# Machine-learning estimates (not simulated directly)

When a β-(AlₓIn₁₋ₓ)₂O₃ (x = 0.75)/β-Al₀.₅In₀.₂₅Ga₁.₂₅O₃ heterostructure on a (001) β-Al₀.₂₅Ga₁.₇₅O₃ substrate is calculated with an ML model of a dielectric-dependent hybrid + SOC (remark: this method failed a lab check), the Ec(second layer) - Ec(first layer) is -0.59 eV.
When C₁₂H₁₈N₄S₆U [No. 2] is calculated with ML-r2SCAN+rVV10, the G is 5.3 GPa.